{"compound": "InZnNiY", "space_group": "F4̄3m", "method": "ML-DFT (r2SCAN)", "DOS(E_F) [per eV per atom]": 0.465}
{"compound": "Ag3CuO6", "space_group": "R-3", "method": "ML-DFT (r2SCAN)", "DOS(E_F) [per eV per atom]": 0.462}